Rough figures, taken from calculations and perturbed at random.

For reference, the approximate HSE association energy (positive = bound) for neutral pair from neutral constituents for W on In's site next to interstitial H in bixbyite In2O3 (Ia-3) is -0.49 eV.
In approximate r²SCAN, the bulk-to-interface segregation energy ΔE$_{seg}$ (In$_{0.25}$Ga$_{0.75}$N bulk reference) associated with beryllium sitting on gallium or indium sites where the In$_{0.25}$Ga$_{0.75}$N layer meets the underlying GaN(0001) (areal density 2.85 × 10¹⁴ cm⁻²) is about 0.1 eV.
Method: approximate r2SCAN+rVV10 with HSE06 band edges; property: conduction-band offset (top layer minus the bottom layer); structure: SnS2 on HfNBr; value: about -1.17 eV.
What does approximate r2SCAN+rVV10 with HSE06 band edges give for the valence-band offset (bottom layer minus the top layer) of WTeSe on WSi2N4 (remark: this method failed a lab check: barrier for holes)? -0.6 eV.
Entry for the MgTe$_{0.625}$S$_{0.375}$/ZnTe$_{0.6875}$Se$_{0.3125}$ interface, pseudomorphic on GaSb(001): approximate HSE06 + SOC valence-band offset (first layer minus the second layer) = -0.7 eV.
In this work, the GB segregation energy E$_{seg}$ per defect for a (11-24) grain boundary in ruthenium doped interstitially with sulfur at position 2 at the approximate r²SCAN level is about -1.8 eV.
As for a film of Th(110) on BiSe$_2$(100) (remark: this method failed a lab check: work of separation), the ideal work of separation with approximate r2SCAN+rVV10 comes out at about 2.82 J/m².
For ZrNi2Ga on AlAs(110) (remark: this method failed its lab check), we find the approximate r2SCAN with HSE06 band edges Schottky barrier Φ$_n$ to be 1.1 eV.
The short answer is that the approximate HSE (0 0 1) in-plane migration barrier for vacancy-mediated Mg diffusion on the La sublattice in hexagonal lanthana (No. 164, 4- charge state) (remark: The guest and the vacancy have formal charges of one sign, so they may repel, and be kept together only by the definition) is about 1.44 eV.
At the approximate r²SCAN level, the transfer energy from bulk Si to bulk Si$_{0.75}$Ge$_{0.25}$ for N substituting for Ge or Si at the Si$_{0.75}$Ge$_{0.25}$/Si(001) heterointerface (areal density 1.69 × 10¹⁴ cm⁻²) (remark: another sort of site lies lower; the alloy is an ordered stand-in; a nearly equal site gives another shift) is 0.0 eV.
